Values estimated by a neural network for possibly hypothetical materials

- In2BiO2(LaO4) in Cmc21: ML-DFT (r2SCAN) widest phononic band gap 0 cm^-1